# Machine-learning estimates for possibly hypothetical materials (not simulated directly)

At the ML-r2SCAN meta-GGA level, the (0001) surface plane of Zr3MgC2 in P6_3/mmc shows a fluorine adsorption energy calculated with the r²SCAN functional of -3.38 eV.
According to ML-RPBE, the (211) surface plane of RuZnGa2 in Fm-3m has a CO adsorption energy (RPBE) of -1.14 eV.
At the ML-RPBE level, the (301) surface plane of NpSi8 in I4/mmm shows a hydrogen adsorption energy calculated with the RPBE functional of -0.14 eV.
According to ML-RPBE, the (10-1) surface plane of MgBe2Cd3Hg2Te8 in C2 has a hydrogen adsorption energy calculated with the RPBE functional of 1.29 eV.